Rough figures, taken from calculations and perturbed at random

[approximate HSE06 hybrid DFT] o-HfO2 (Pca21), complex formed by aluminum incorporated on the hafnium sublattice and the hydrogen interstitial (Al(Hf)–H(i)): E_bind for Al(Hf) (q = 0) + H(i) (q = +1) ⇌ (Al(Hf)–H(i)) (q = +1) (energy cost of separating the pair) = 0.24 eV
[approximate HSE06 hybrid DFT] GaN, complex formed by arsenic incorporated on the nitrogen sublattice and fluorine incorporated on the nitrogen sublattice (As(N)–F(N)): E_bind for Fermi energy at mid-gap (energy cost of separating the pair) = -0.12 eV